These calculated values have been blurred a little, so none is exact.

Using approximate HSE06, we find that the metastable ε(1+/0) − Ev for a C–H defect pair (C(O)–H(i)) in m-hafnium dioxide is 2.88 eV.
The approximate HSE06 result for the metastable ε(0/1-) − Ev of Mg on Ti's site next to interstitial H in rutile TiO2 (P42/mnm) (remark: sensitive to the host's soft mode) is about 0.8 eV.
Note that the approximate HSE06 metastable ε(0/1-) − Ev for Si at the Al position (SiAl) in aluminium nitride (AlN) is about 4.97 eV.
The approximate HSE06 number for the metastable ε(1+/0) − Ev of a N–vacancy defect pair (NO–VIn) in bixbyite indium sesquioxide (Ia-3) is about 2.7 eV.
Result for Nb on Hf's site next to S on O's site in monoclinic HfO2 (P21/c) (remark: a level of Nb_Hf–S_O may be missing), approximate r²SCAN level, metastable ε(4+/3+) − Ev: 0.2 eV.
In the approximate r²SCAN description of a N–Sb defect pair (NO–SbSn) in rutile stannic oxide (P42/mnm) (remark: N_O–Sb_Sn(+6) may not be converged; the host may rearrange around N_O–Sb_Sn(+6)), the metastable ε(6+/5+) − Ev is 0.1 eV.
Result for Al on Zr's site next to Y on Zr's site in monoclinic ZrO2 (P21/c) (remark: the host may rearrange around Al_Zr–Y_Zr(0)), approximate HSE06 level, metastable ε(0/1-) − Ev: about 1.7 eV.
Applied to a C–Fe defect pair (CO–FeGa) in monoclinic gallia, approximate HSE06 gives the metastable ε(2+/1+) − Ev as about 2.40 eV.
The approximate HSE06 functional places the metastable ε(2-/3-) − Ev for a Ga–vacancy defect pair (GaAs–VAs) in gallium(III) arsenide (GaAs) (remark: Ga_As–v_As(-3) can rearrange into a lower defect; Ga_As–v_As can rearrange into a lower defect) at about 0.9 eV.
Estimated metastable ε(0/1-) − Ev for a F–Y defect pair (FO–YHf) in monoclinic hafnium zirconate (HfZrO4) (Pc, compositionally ordered alloy) (approximate r²SCAN): about 4.62 eV.
Estimated metastable ε(0/1-) − Ev for Si on Hf's site next to interstitial Li in monoclinic HfO2 (P21/c) (approximate HSE06): about 4.51 eV.
We report the approximate r²SCAN metastable ε(2-/3-) − Ev for a vacancy–H defect pair (Va(Ca)–H(i)) in cubic calcium difluoride (CaF2) (Fm-3m) (remark: v_Ca–H_i(-3) may not be converged) as about 5.9 eV.
